# Machine-learning estimates

[ML-r2SCAN shifted to the HSE06 gap] CsSeN3O6 (P21/c, #14): photon energy at which the direct absorption coefficient reaches 1 μm⁻¹ = 4.2 eV
[ML-r2SCAN with HSE06 band edges] HfRu/GaP(110) interface (remark: this method failed a lab check): barrier height ΦBp = 1.2 eV
[ML-DFT (r2SCAN)] Nb2YAs3 (Immm, #71): lowest bulk plasmon energy = 19 eV
[ML-r2SCAN with HSE06 band edges] CaZn2As2 (P-3m1), P on As's site, in the growth that favours it most (remark: further charges may be stable): energy of formation for net charge 0 with the electron chemical potential at the VBM = 0.0 eV
[ML-DFT (r2SCAN)] Sc4TaRh5 (P4/mmm): avg. Im ε_inter for λ from 800 to 2500 nm = 39
[ML-r2SCAN shifted to the HSE06 gap] RuBa3RbS6 (P-1, #2): α_dir(589 nm) = 20 per μm
[ML-r2SCAN+U] Fe2Sr3O4F2 (I4/mmm, #139), at a temperature of 300 K: heat-capacity-weighted mean anharmonic linewidth relative to frequency (%) = 3.9
[ML-DFT (r2SCAN)] In3Zn2Na17Ba6O21 (C2/c, #15), at a temperature of 300 K: κL along c = 1.4 W/(m·K)
[ML-DFT (r2SCAN)] Rh4Cr6V2Mn2Sc (Pnma, #62): negative ratio of transverse to axial strain = 0.25
[ML-DFT (r2SCAN)] Ca2VGe2IrC (I4/mmm): normalized volume derivative of the magnetic moment, (V/M)(dM/dV) = 2.1
[ML-DFT (r2SCAN)] GaCa2AgSe4 (Pmn21, #31), neutral v(Se): total magnetic moment change ΔM upon vacancy formation = 0.00 μB
[ML-r2SCAN+rVV10] a-Ge0.52Se0.34Te0.14 (remark: a learned potential made the glass): average atomic coordination = 3